A fitted model's guesses (not simulated directly):

With an ML model of the study of a defect (r²SCAN, against HSE06's band edges, with one trapped carrier's self-interaction removed), we obtain for N on Te's site in ZnTe [F-43m] (remark: further charges may be stable) a formation energy of the defect with the Fermi level at mid-gap, under growth conditions that favour it of 1.63 eV.